Rh2Pd2Sn4DySm (space group R3)
functional: ML-r²SCAN
Young's modulus: 103 GPa

Fm-3m Au(111) on P-3m1 CaZn2P2(0001)
functional: ML-r²SCAN+rVV10
shortest film–substrate distance: 2.53 Å

P21/c La2Si2O7(011) on P21/c Ba2Bi2O5(10-1)
functional: ML-r²SCAN+rVV10 with HSE06 band edges
barrier height for electrons going from Ba2Bi2O5 to La2Si2O7: 3.00 eV

intermetallic Hf4RhCu (space group Cmmm)
functional: ML-r²SCAN
energy width ΔE of the hyperbolic window: 0.000 eV